Predictions of a model fitted to DFT for known or invented materials (not first-principles results)

ML-PBEsol predicts that LaAl₂Ge₂ (P-3m1, No. 164) has a shear modulus G of 36 GPa.

ML-r2SCAN with HSE06 band edges gives K on Ca's site in CaAl4O7 (C2/c) (remark: further charges may be stable) a (-1/0) acceptor level above the valence band of 1.4 eV.

ML-r2SCAN+rVV10, quasi-harmonic to first order predicts that C₂₈H₃₄ (P-1, No. 2) has a r²SCAN orientation-averaged coefficient of linear thermal expansion at 300 K of 26 ppm/K.

ML-r2SCAN+rVV10 with HSE06 band edges gives Ho₂O₂Se (01-11) (P-3m1) grown on MoTe₂ (0001) (P6₃/mmc) (remark: 4f levels left out) a hole barrier from Ho₂O₂Se into MoTe₂ of 0.0 eV.